Machine-learning estimates, not calculations

ML-estimated HSE06 predicts that a complex of an extra O atom between lattice sites and a single Ga vacancy at nearest-neighbour separation in zinc-blende GaP (remark: shallow levels aren't counted) has a ε(+1/0) referenced to the valence band edge of 0.18 eV.
ML-estimated r2SCAN gives Sn(i)^+4 in cuprite Cu2O a migration barrier of 1.01 eV.
ML-predicted HSE06 gives the nearest-neighbour pair of one C atom in an interstitial position and one Mo atom in place of a host Ga atom in β-Ga2O3 (remark: shallow levels aren't counted) a transition level above valence band (+2/+1) of 2.33 eV.
ML-predicted HSE06 gives F occupying one O site next to substitutional Y on the Mg site in periclase (MgO) (remark: shallow levels aren't counted) a E(+2/+1) − E_VBM of 5.69 eV.
ML-predicted HSE06 gives interstitial Ge atoms in the +1 charge state in zinc-blende BAs a diffusion barrier of 1.75 eV.
ML-predicted HSE06 predicts that silver replacing an aluminum atom paired with a Mn_i interstitial in α-Al2O3 (remark: shallow levels aren't counted) has a location of ε(0/-1) above the valence band edge of 4.46 eV.
surrogate HSE06 predicts that substitutional K on the Si sublattice next to an extra, interstitial N atom in 4H-SiC has an energy lowering upon pairing, K_Si(-2) + N_i(0) → K_Si–N_i(-2) of 1.68 eV.
ML-HSE06 predicts that Br at a site normally held by Te and the Cl-on-Te substitution on neighbouring sites in cubic CdTe (remark: shallow levels aren't counted) has a transition level above valence band (+2/0) of 1.41 eV.
ML-estimated HSE06 predicts that O-site Si with an adjacent O vacancy with charge 0 in wurtzite ZnO has a diffusion barrier of 2.25 eV.
estimated HSE06 predicts that the first-neighbour pair formed by the Fe_Zr substitutional defect and a single P atom replacing O in monoclinic ZrO2 (space group P21/c) has a binding energy (positive if they attract) (Fe_Zr(-2) + P_O(-1) → Fe_Zr–P_O(-3)) of 0.04 eV.
estimated HSE06 gives a pair made of a vanadium interstitial defect and a substitutional Bi atom in c-Si a binding energy for (Bi_{Si}-vanadiumᵢ)• formed from Bi_{Si}• + vanadiumᵢ× (energy released on pairing) of 0.25 eV.
estimated HSE06 predicts that Ge on Zr's site next to Y on Hf's site in Hf0.5Zr0.5O2 in hafnia's polar orthorhombic form, with Hf and Zr in alternate (001) planes has an equilibrium binding energy at the host's own trapped hole's level of 0.31 eV.
ML-estimated HSE06 predicts that one Li atom in an interstitial position adjacent to the F_Ge substitutional defect in diamond-cubic Ge (space group Fd-3m) has a stabilization energy of the pair in F_Ge(-1) + Li_i(+1) + e⁻ → F_Ge–Li_i(-1) of 1.17 eV.
ML-HSE06 predicts that a complex of the Sc_Hf substitutional defect and Ta substituting for Hf at nearest-neighbour separation in baddeleyite-type HfO2 (remark: shallow levels aren't counted) has a +1/0 level relative to the VBM of 0.34 eV.
ML-predicted r2SCAN predicts that the -2 state of the Fe_In–V_In complex in In2O3 (space group Ia-3) (bixbyite) has a kinetic barrier to long-range diffusion of 2.13 eV.
ML-predicted HSE06 gives the Ag_Ga-Sn_Ga pair in zinc-blende GaAs a binding energy (positive if they attract) (Ag_Ga(0) + Sn_Ga(+1) → Ag_Ga–Sn_Ga(+1)) of 0.1 eV.
surrogate HSE06 gives a Ni_Zn substitution paired with a Mn_i interstitial in zinc-blende ZnSe a binding energy of the -1 complex of 1.01 eV.
estimated HSE06 predicts that the Y_Ga-Ga_i complex in wurtzite GaN (space group P63mc) has a charge-neutral pair binding energy of 0.36 eV.
estimated r2SCAN predicts that Ga atom at an interstitial site, q = +1 in BeO (wurtzite) has a hopping barrier for long-range diffusion of 0.88 eV.
surrogate HSE06 predicts that substitutional F on the N site adjacent to Ti substituting for B in bulk hexagonal BN (remark: shallow levels aren't counted) has a transition level above valence band (+2/+1) of 1.32 eV.
estimated r2SCAN gives interstitial Fe in the +1 charge state in LaAlO3 (rhombohedral) a migration energy of 1.78 eV.
ML-HSE06 predicts that Ga substituting for Sc next to W in place of one Sc atom in cubic Sc2O3 (space group Ia-3) (remark: shallow levels aren't counted) has a E(+3/+2) − E_VBM of 2.44 eV.
surrogate HSE06 gives a nearest-neighbor pair of a sodium interstitial and tellurium substituting for oxygen in rutile SnO2 (space group P42/mnm) a binding energy (positive if they attract) (Te_O(+6) + Na_i(+1) → Te_O–Na_i(+7)) of -1.3 eV.
estimated HSE06 predicts that Ga on Si's site next to P on Si's site in sinoite (Si2N2O) has a binding energy associated with Ga_Si(-1) + P_Si(+1) → Ga_Si–P_Si(0) of 1.02 eV.
surrogate HSE06 gives Te occupying one N site immediately neighbouring the Ta-on-Si substitution in beta-Si3N4 (space group P63/m) a binding energy of the +2 complex of -0.3 eV.
estimated HSE06 predicts that the C_i defect adjacent to one K atom in an interstitial position in zinc-blende ZnTe has a binding energy (positive if they attract) (C_i(-2) + K_i(+1) → C_i–K_i(-1)) of 1.1 eV.
estimated HSE06 gives Na at an interstitial site adjacent to a single C atom replacing Sr in tetragonal SrTiO3 (remark: shallow levels aren't counted) an energy of the +1/-1 transition above the valence band top of 3.06 eV.
ML-estimated HSE06 gives Cd on Ca's site next to interstitial H in fluorite CaF2 a binding energy in the neutral charge state of 0.3 eV.
estimated HSE06 gives the Sn interstitial [0] in ZnS (zinc-blende) a diffusion barrier of 0.79 eV.
ML-HSE06 predicts that a complex of In substituting for Y and an O_i interstitial in bixbyite Y2O3 has an energy lowering upon pairing, In_Y(0) + O_i(+2) → In_Y–O_i(+2) of 0.43 eV.
ML-estimated HSE06 predicts that a complex of Be at a Ga site and Cu at a Ga site in CuAu-I ordered InGaAs2 (an ordered alloy) has a binding energy (positive if they attract) (Be_Ga(-1) + Cu_Ga(0) → Be_Ga–Cu_Ga(-1)) of -0.02 eV.